Machine-learning estimates, not calculations

theta-Al2O3 in C2/m, Be on Al's site next to interstitial H
functional: ML-predicted HSE06
association energy for Be_{Al}× + H_{i}• → (Be_{Al}-H_{i})• (isolated defects minus complex): 0.4 eV